Estimates for ideal, clean interfaces

estimated r2SCAN+rVV10 gives Pd₄S(001) on top of In(101) a work of separation of 3.1 J/m².